Estimates, from a fitted model

Columns: ML-estimated refractive index n; ML-estimated θ_D [kelvin]; ML-estimated highest phonon frequency [cm⁻¹]; ML-estimated band gap [electron-volts]
Na₃MnPGeO₇: 1.61 440 1100 4.00
NaAs₂H₅O₆: 1.61 316 2100 5.37
Sr₃GeO₅: 1.82 384 800 4.64
SrHfGe₂Se₇: 2.80 197 300 1.66
Pr₂(TeO₄)₃: 1.96 385 800 3.28
Cs2NiS2O14H12: 1.50 278 3200 4.91
Gd₀.₉Ga₀.₁AlO₃: 1.98 597 770 6.84
MnCr2F8: 1.56 409 650 3.92